Compound & Space group & System & Method & Remark & Result \\
\hline
MgZr$_{2}$Ti$_{2}$Al$_{3}$Au$_{4}$ & I4/mmm & - & ML-r²SCAN & - & estimated band gap 0.0 eV \\
Rh (111) in contact with tetragonal zirconia-structured ZrO$_{2}$ (101) & - & - & ML-r²SCAN+rVV10 & this method failed a lab check & work of separation 1.5 J/m² \\
Zn$_{3}$SiGe$_{2}$O$_{9}$ & Pna2$_{1}$ & - & ML-r²SCAN & - & bulk modulus 89 GPa \\
Zr$_{9}$Te$_{3}$Pd$_{15}$Rh$_{5}$ (100) surface & C2/m & - & ML-r²SCAN & - & work function 4.5 eV \\
non-crystalline ZnO–HfO$_{2}$–P$_{2}$O$_{5}$ (77.1 mol% ZnO, 18.8 mol% HfO$_{2}$, 4.2 mol% P$_{2}$O$_{5}$) & - & - & ML-r²SCAN & a learned potential made the glass & static dielectric constant 13 \\
Sr$_{2}$LaCuF$_{9}$ & I4/mmm & - & ML-HSE06 & - & estimated band gap 5.0 eV \\
BaSe2 & I4/mcm & - & ML-r²SCAN+U+rVV10 & - & formation energy -1.6 eV/atom \\
Au (111) in contact with MgCO$_{3}$ (10$\bar{1}$4) & - & - & ML-r²SCAN+rVV10 & this method failed a lab check & work of separation 0.4 J/m² \\
Y$_{3}$Ni$_{2}$Ga$_{4}$ & C2/m & - & ML-r²SCAN & - & estimated band gap 0.0 eV \\
cubic GeTe (111)/InSe (0001) [P$\bar{6}$m2] junction & - & - & ML-r²SCAN+rVV10 & this method failed a lab check & work of separation 0.3 J/m² \\
ThMoMn & Imma & - & ML-r²SCAN & - & plasma frequency 2.9 eV \\
VN (100)/Ni (100) junction, coincidence cell 2 & - & - & ML-r²SCAN+rVV10 & this method failed a lab check & work of separation 3.0 J/m² \\
Be$_{2}$TiO$_{4}$ & P2 & - & ML-r²SCAN, quasi-harmonic to first order & - & mean linear thermal expansion at 300 K by r2SCAN 6 10⁻⁶/K \\
La$_{3}$Gd$_{6}$In$_{2}$Si$_{3}$Au (10$\bar{1}$3) surface & P$\bar{3}$m1 & - & ML-PBEsol & - & surface energy 1.1 J/m2 \\
KZnF$_{3}$ (110)/MgWO$_{4}$ (010) junction, coincidence cell 2 & - & - & ML-r²SCAN+rVV10 & this method failed a lab check & work of separation 0.7 J/m² \\
Si (100)/ZnGeO$_{3}$ (0001) junction & - & - & ML-r²SCAN+rVV10 & this method failed a lab check & work of separation 1.2 J/m² \\
RbCuZnS$_{2}$ & Cmme & $\mathrm{Ga_{Rb}}$ center & ML-r²SCAN+rVV10 with HSE06 band edges & further charges may be stable & transition level above valence band (0/-1) 2.2 eV \\
Sn$_{2}$OClF & P1 & - & ML-r²SCAN and HSE06 & - & electronic permittivity 4.4 \\
Rb$_{2}$Ba$_{4}$O$_{5}$ (10$\bar{1}$0) surface & P$\bar{3}$m1 & - & an ML model of the study of adsorption in HSE06+D4 (starting from r²SCAN's structures) & - & adsorption energy of CO by HSE06+D4 -1.3 eV \\
Rb$_{2}$YbUInBr$_{12}$ & P2$_{1}$/m & - & ML-r²SCAN+U+rVV10 & - & estimated band gap 0.5 eV \\
amorphous Si71Sr21Ni8 oxynitride with 20% N & - & - & ML-r²SCAN+rVV10 & a learned potential made the glass & formation energy -2.6 eV/atom \\
GeSi4H2 & P3m1 & (01-14) surface & ML-r²SCAN+rVV10 & - & ionization energy 5.0 eV \\
Y$_{4}$CS$_{2}$ & Cmmm & - & ML-r²SCAN & - & estimated band gap 0.0 eV \\
Na$_{7}$LiZn$_{4}$Cl$_{16}$ & Pnma & - & ML-r²SCAN & - & estimated band gap 5.2 eV \\
GaAs$_{0.1875}$Sb$_{0.8125}$–Si$_{0.03125}$Ge$_{0.96875}$ heterointerface on a (110) GaAs substrate & - & - & ML-HSE06 + SOC & this method failed a lab check & electron barrier from the first layer into the second 0.1 eV \\
Cu(111) on NaTaO3(001) (orthorhombic perovskite structure) & - & - & ML-r²SCAN+rVV10 with HSE06 band edges & - & electron barrier 0.2 eV \\
InAs$_{0.3125}$P$_{0.6875}$–In$_{0.625}$Al$_{0.25}$Ga$_{0.125}$As heterointerface on a (110) InP substrate & - & - & ML-HSE06 + SOC & this method failed a lab check & electron barrier from the first layer into the second 0.0 eV \\
non-crystalline TiO$_{2}$–SiO$_{2}$–Ta$_{2}$O$_{5}$ (47.6 mol% TiO$_{2}$, 44.3 mol% SiO$_{2}$, 8.1 mol% Ta$_{2}$O$_{5}$) & - & - & ML-r²SCAN & a learned potential made the glass & static dielectric constant 11 \\
K$_{2}$CuTaS$_{4}$ & Cmmm & - & ML-r²SCAN and r²SCAN+rVV10 & - & electronic permittivity 4.1 \\
AgZn2AlSe4 & I-42m & Ag migration by the vacancy mechanism, charge: 1, path: the easiest & ML-HSE06 on a learned potential's paths & - & migration barrier 1.2 eV \\
Ir & Fm$\bar{3}$m & dilute P impurity & ML-r²SCAN & - & heat of solution from its element 1.2 eV \\
LiY3GeS7 & P63 & (10-10) surface & ML-r²SCAN+rVV10 & - & surface energy 0.8 J/m2 \\